ML estimates (not simulated directly).

We ran ML-r²SCAN+rVV10 with HSE06 band edges on Sn (100)/Ca$_3$PN (110) (remark: this method failed a lab check) and found that its p-SBH is 0.4 eV.

We ran ML-r²SCAN+rVV10 with HSE06 band edges on hexagonal Co (0001)/ScNiBi (100) (remark: this method failed a lab check) and found that its p-SBH is 0.0 eV.

When Mo (100)/BaTiF$_6$ (10$\bar{1}$0) is calculated with ML-r²SCAN+rVV10 with HSE06 band edges (remark: this method failed a lab check), the p-SBH is 6.1 eV.

We ran ML-r²SCAN+rVV10 with HSE06 band edges on NbAs$_2$ (20$\bar{1}$)/SrAs (10$\bar{1}$0) (remark: this method failed a lab check) and found that its p-SBH is 0.5 eV.

When LuIr$_2$ (110)/Ca$_2$SnO$_4$ (010) is calculated with ML-r²SCAN+rVV10 with HSE06 band edges (remark: this method failed a lab check), the p-SBH is 3.6 eV.

When Mo$_3$Ga (110)/CaP (10$\bar{1}$0) is calculated with ML-r²SCAN+rVV10 with HSE06 band edges (remark: this method failed a lab check), the p-SBH is 0.7 eV.

We ran ML-r²SCAN+rVV10 with HSE06 band edges on Zr (10$\bar{1}$1)/YAlO$_3$ (100) (remark: this method failed a lab check) and found that its p-SBH is 4.9 eV.

We ran ML-r²SCAN+rVV10 with HSE06 band edges on Sb (0001)/Se (10$\bar{1}$0) (remark: this method failed a lab check) and found that its p-SBH is 0.9 eV.

When YNi$_2$ (100)/InGaSb$_2$ (100) [zincblende (110)] is calculated with ML-r²SCAN+rVV10 with HSE06 band edges (remark: this method failed a lab check), the p-SBH is 0.1 eV.

We ran ML-r²SCAN+rVV10 with HSE06 band edges on HfTe$_3$ (001)/Ge (111), lattice match 2 (remark: this method failed a lab check) and found that its p-SBH is 0.0 eV.

When TiAl$_3$ (112)/Ba$_2$ZrS$_4$ (001) is calculated with ML-r²SCAN+rVV10 with HSE06 band edges (remark: this method failed a lab check), the p-SBH is 2.2 eV.

We ran ML-r²SCAN+rVV10 with HSE06 band edges on CuAl$_2$ (110)/Cr$_2$O$_3$ (0001) (remark: this method failed a lab check) and found that its p-SBH is 3.2 eV.

We ran ML-r²SCAN+rVV10 with HSE06 band edges on V$_2$B$_3$ (010)/HfSe$_2$ (0001) (remark: this method failed a lab check) and found that its p-SBH is 0.9 eV.

When TaC (100)/ZnSnF$_6$ (01$\bar{1}$2) is calculated with ML-r²SCAN+rVV10 with HSE06 band edges (remark: this method failed a lab check), the p-SBH is 6.1 eV.

We ran ML-r²SCAN+rVV10 with HSE06 band edges on V$_2$AlC (0001)/FeAs$_2$ (101) (remark: this method failed a lab check) and found that its p-SBH is 0.7 eV.

When SrRuO$_3$ (101)/CaSe (100) is calculated with ML-r²SCAN+rVV10 with HSE06 band edges (remark: this method failed a lab check), the p-SBH is 0.8 eV.

When FePt (001)/LaLuO$_3$ (111) is calculated with ML-r²SCAN+rVV10 with HSE06 band edges (remark: this method failed a lab check), the p-SBH is 3.6 eV.

We ran ML-r²SCAN+rVV10 with HSE06 band edges on Fe$_3$Si (110)/Sb$_2$Te$_3$ (0001) (remark: this method failed a lab check) and found that its p-SBH is 0.4 eV.

When Hf (0001)/TeO$_2$ (101), lattice match 2 is calculated with ML-r²SCAN+rVV10 with HSE06 band edges (remark: this method failed a lab check), the p-SBH is 2.6 eV.

When AuZn (100)/SiC (110) [F$\bar{4}$3m] is calculated with ML-r²SCAN+rVV10 with HSE06 band edges (remark: this method failed a lab check), the p-SBH is 1.5 eV.

When Cu (111)/TeO$_2$ (101), lattice match 2 is calculated with ML-r²SCAN+rVV10 with HSE06 band edges (remark: this method failed a lab check), the p-SBH is 2.6 eV.

We ran ML-r²SCAN+rVV10 with HSE06 band edges on Mg (0001)/AlN (11$\bar{2}$0) (remark: this method failed a lab check) and found that its p-SBH is 3.1 eV.

When C2/m CuAl(001) on Ia-3 Lu2O3(100) is calculated with ML-r²SCAN+rVV10 with HSE06 band edges (remark: this method failed a lab check), the p-SBH is 3.9 eV.

We ran ML-r²SCAN+rVV10 with HSE06 band edges on WN (10$\bar{1}$0)/GaF$_3$ (11$\bar{2}$0), lattice match 2 (remark: this method failed a lab check) and found that its p-SBH is 6.3 eV.

We ran ML-r²SCAN+rVV10 with HSE06 band edges on P4/mmm TiAlN2(001) [rock salt (100)] on Pm-3m KZnF3(100) (remark: this method failed a lab check) and found that its p-SBH is 5.7 eV.

When Fm-3m Cu(111) on I41/a CaMoO4(001) is calculated with ML-r²SCAN+rVV10 with HSE06 band edges (remark: this method failed a lab check), the p-SBH is 4.3 eV.

We ran ML-r²SCAN+rVV10 with HSE06 band edges on ZrH$_2$ (101)/Li$_3$TaO$_4$ (001) (remark: this method failed a lab check) and found that its p-SBH is 4.6 eV.

When C2/m Ni3Sn4(001) on R-3c LaAlO3(01-12) is calculated with ML-r²SCAN+rVV10 with HSE06 band edges (remark: this method failed a lab check), the p-SBH is 2.9 eV.

We ran ML-r²SCAN+rVV10 with HSE06 band edges on YGa$_2$ (0001)/hexagonal Si$_3$N$_4$ (10$\bar{1}$0) (remark: this method failed a lab check) and found that its p-SBH is 2.7 eV.

We ran ML-r²SCAN+rVV10 with HSE06 band edges on Fm-3m Au(111) on P63/mmc InGaO3(11-20) (remark: this method failed a lab check) and found that its p-SBH is 2.2 eV.

When RuAl (110)/NaHoS$_2$ (10$\bar{1}$4) is calculated with ML-r²SCAN+rVV10 with HSE06 band edges (remark: this method failed a lab check; 4f levels left out), the p-SBH is 2.3 eV.

We ran ML-r²SCAN+rVV10 with HSE06 band edges on TaAs (001)/Cu$_3$TaS$_4$ (110) (remark: this method failed a lab check) and found that its p-SBH is 1.6 eV.